Calculated results with some random noise added

At the approximate hybrid DFT (HSE06) level, a Zr–La defect pair (Zr(Hf)–La(Hf)) in o-HfO2 (Pca21) shows a complex binding energy (Fermi level in the middle of the gap, positive means attraction) of 0.18 eV.